{"formula": "amorphous P73Fe19La4Mg4", "xc": "ML-r2SCAN meta-GGA", "remark": "a learned potential made the glass", "mean coordination": 6.8}
{"formula": "Ni0.71Cu0.1B0.19 amorphous alloy", "xc": "ML-r2SCAN meta-GGA", "remark": "a learned potential made the glass", "mean coordination": 11.9}
{"formula": "Fe0.68B0.32 amorphous alloy", "xc": "ML-r2SCAN meta-GGA", "remark": "a learned potential made the glass", "mean coordination": 11.9}
{"formula": "amorphous Fe60Mo40", "xc": "ML-r2SCAN meta-GGA", "remark": "a learned potential made the glass", "mean coordination": 12.8}
{"formula": "a-Ta0.17Cu0.13Ga0.09Si0.61", "xc": "ML-r2SCAN meta-GGA", "remark": "a learned potential made the glass", "mean coordination": 8.9}
{"formula": "a-Ti0.25Ge0.34Se0.41", "xc": "ML-r2SCAN+rVV10", "remark": "a learned potential made the glass", "mean coordination": 4.8}
{"formula": "amorphous Sb48As19Se23Te10", "xc": "ML-r2SCAN+rVV10", "remark": "a learned potential made the glass", "mean coordination": 2.8}
{"formula": "amorphous Fe59Co19B9Ba13", "xc": "ML-r2SCAN meta-GGA", "remark": "a learned potential made the glass", "mean coordination": 11.2}
{"formula": "Fe0.87Ta0.05P0.08 amorphous alloy", "xc": "ML-r2SCAN meta-GGA", "remark": "a learned potential made the glass", "mean coordination": 12.6}
{"formula": "Nb0.66Ta0.12P0.22 amorphous alloy", "xc": "ML-r2SCAN meta-GGA", "remark": "a learned potential made the glass", "mean coordination": 12.1}
{"formula": "amorphous boron-carbon-nitrogen-hydrogen (28 at.% B, 37 at.% C, 29 at.% N and 6 at.% H, mass density 2.313 g cm⁻³)", "xc": "ML-r2SCAN+rVV10", "remark": "a learned potential made the glass; the potential biases the coordination", "mean coordination": 3.1}
{"formula": "a-Bi0.33As0.11Sb0.4Se0.16", "xc": "ML-r2SCAN+rVV10", "remark": "a learned potential made the glass", "mean coordination": 3.5}
{"formula": "amorphous Ge26S21Te24Se29", "xc": "ML-r2SCAN+rVV10", "remark": "a learned potential made the glass", "mean coordination": 2.5}
{"formula": "a-Si0.25S0.19O0.14H0.42 (mass density 2.432 g cm⁻³)", "xc": "ML-r2SCAN+rVV10", "remark": "a learned potential made the glass; the potential biases the coordination", "mean coordination": 3.2}
{"formula": "amorphous Co71H29 at 2.306 g/cm³", "xc": "ML-r2SCAN+rVV10", "remark": "a learned potential made the glass; the potential biases the coordination", "mean coordination": 8.9}
{"formula": "Fe0.69Zr0.07B0.24 amorphous alloy", "xc": "ML-r2SCAN meta-GGA", "remark": "a learned potential made the glass", "mean coordination": 12.0}
{"formula": "Al0.73Co0.12Ta0.09Ni0.06 amorphous alloy", "xc": "ML-r2SCAN meta-GGA", "remark": "a learned potential made the glass", "mean coordination": 11.5}
{"formula": "a-Ge0.25Sb0.19Te0.56", "xc": "ML-r2SCAN+rVV10", "remark": "a learned potential made the glass", "mean coordination": 2.8}
{"formula": "amorphous Si25As16Te59", "xc": "ML-r2SCAN+rVV10", "remark": "a learned potential made the glass", "mean coordination": 2.7}
{"formula": "amorphous Hf86C14 at 2.229 g/cm³", "xc": "ML-r2SCAN+rVV10", "remark": "a learned potential made the glass; the potential biases the coordination", "mean coordination": 8.0}
{"formula": "a-Sb0.07P0.23Te0.33Se0.37", "xc": "ML-r2SCAN+rVV10", "remark": "a learned potential made the glass", "mean coordination": 2.4}
{"formula": "a-Ag0.15Ge0.21Te0.64", "xc": "ML-r2SCAN+rVV10", "remark": "a learned potential made the glass", "mean coordination": 3.4}
{"formula": "Fe0.51Ti0.12B0.37 amorphous alloy", "xc": "ML-r2SCAN meta-GGA", "remark": "a learned potential made the glass", "mean coordination": 11.6}
{"formula": "Fe0.36Co0.34P0.3 amorphous alloy", "xc": "ML-r2SCAN meta-GGA", "remark": "a learned potential made the glass", "mean coordination": 11.6}
{"formula": "a-S-Ge (25 at.% Ge, balance S)", "xc": "ML-r2SCAN+rVV10", "remark": "a learned potential made the glass", "mean coordination": 2.5}
{"formula": "a-Fe0.29Si0.09P0.15Te0.47", "xc": "ML-r2SCAN+rVV10", "remark": "a learned potential made the glass", "mean coordination": 4.8}
{"formula": "a-Cr0.67H0.33 (mass density 2.717 g cm⁻³)", "xc": "ML-r2SCAN+rVV10", "remark": "a learned potential made the glass; the potential biases the coordination", "mean coordination": 7.0}
{"formula": "amorphous Zr61Ni18Ti21", "xc": "ML-r2SCAN meta-GGA", "remark": "a learned potential made the glass", "mean coordination": 12.3}
{"formula": "Ni0.56Ta0.14B0.3 amorphous alloy", "xc": "ML-r2SCAN meta-GGA", "remark": "a learned potential made the glass", "mean coordination": 11.6}
{"formula": "a-Zn0.12Sb0.11S0.77", "xc": "ML-r2SCAN+rVV10", "remark": "a learned potential made the glass", "mean coordination": 2.5}
{"formula": "a-Al0.34O0.26H0.4 (mass density 1.826 g cm⁻³)", "xc": "ML-r2SCAN+rVV10", "remark": "a learned potential made the glass; the potential biases the coordination", "mean coordination": 4.7}
{"formula": "amorphous Si43Te19Se38", "xc": "ML-r2SCAN+rVV10", "remark": "a learned potential made the glass", "mean coordination": 2.9}